ML estimates for real and hypothetical materials:

ML-r2SCAN run on Si0.59Y0.37La0.04O1.373N0.281 glass (remark: a learned potential made the glass) finished: predicted band gap (tail states included) = 3.79 eV
ML-r2SCAN+D3 run on Sb22Ge8Ga8Se62 glass (remark: a learned potential made the glass) finished: predicted band gap Eg excluding band-tail states = 1.65 eV